Ba1 Fe2 Si2 (I4/mmm, tetragonal); ML-r²SCAN; high-frequency edge of the phonon DOS: 363 cm⁻¹
Ge4 Pb3 Sn1 Te8 (Cm, monoclinic); ML-r2SCAN+rVV10; predicted direct band gap with SOC: 0.36 eV
W(110) on BaO-ended BaZrO3(001) (cubic perovskite structure); ML-r2SCAN+rVV10 (remark: this method failed a lab check); work of adhesion W_ad (at most 2γ_metal): 1.02 J m⁻²
Mo3Mn2SiN (Fd-3m); ML-r²SCAN; absolute value of the spin polarization at E_F: 7.5 %